{"formula": "HfAs2O7", "sg": "P21/c", "xc": "ML-DFT (r2SCAN)", "specific isochoric heat capacity cv at T = 298 K [kJ/(kg K)]": 0.408}